Surrogate-model predictions

At the surrogate r2SCAN level, interstitial Al in charge state -1 in HfO2 (monoclinic) shows a kinetic barrier to long-range diffusion of 2.24 eV.

At the ML-predicted HSE06 level, the Re_B-Cu_i pair in h-BN shows a binding energy (positive if they attract) (between neutral defects) of 2.79 eV.

At the ML-estimated HSE06 level, Te at a site normally held by O in the first coordination shell of In substituting for Al in α-Al2O3 shows an energy gain upon In_Al(0) + Te_O(+4) → In_Al–Te_O(+4) of 0.68 eV.

According to ML-r2SCAN, vacancy-mediated P_Ta (V_Ta partner) in TaN [P-6m2] (WC-type) has a migration barrier of 3.61 eV.

According to surrogate r2SCAN, gallium hopping via vacancies in YF3 [Pnma] (orthorhombic, on F's site, paired with a vacancy of F, charge -1) has a migration energy of 1.7 eV.

According to ML-estimated r2SCAN, B in interstitial configuration in charge state +1 in Y2O3 (bixbyite) has a long-range migration barrier of 1.5 eV.

At the estimated HSE06 level, a nearest-neighbor pair of substitutional Au on the Si sublattice and As on the Si site in zinc-blende SiGe [F-43m] (an ordered alloy) shows a binding energy for E_F pinned at the valence band's top of 0.1 eV.

At the ML-HSE06 level, the Mg_In substitutional defect immediately neighbouring the Al-on-Ga substitution in InGaZnO4 [P2/m] (an ordered alloy) shows a binding energy (positive if they attract) (Al_Ga(0) + Mg_In(+1) → Al_Ga–Mg_In(+1)) of 0.03 eV.

At the estimated HSE06 level, a nearest-neighbor pair of an extra, interstitial Cl atom and Cl substituting for O in rutile GeO2 shows a neutral complex dissociation energy of 2.26 eV.

At the estimated HSE06 level, S on O's site next to interstitial O in monoclinic Ga2O3 shows a neutral complex dissociation energy of 0.58 eV.

According to ML-predicted HSE06, Li substituting for Si paired with an extra, interstitial Be atom in α-quartz SiO2 [P3221] (remark: shallow levels aren't counted) has a (+1/0) level measured from the valence band maximum of 3.09 eV.

At the estimated HSE06 level, the P_La substitutional defect next to substitutional Zn on the Al site in rhombohedral LaAlO3 shows a binding energy of the pair in charge state +1 of 0.68 eV.